Estimates for ideal, clean interfaces

| Formula | Theory | Ideal work of separation (W_sep) [J m⁻²] |
|---|---|---|
| Pm-3m RuAl(110) on P63/mmc Re(10-11) | ML-estimated r2SCAN+rVV10 | 5.21 |
| Pbcn W2C(010)/I4/mcm Ta5Si3(110) interface | ML-estimated r2SCAN+rVV10 | 6.18 |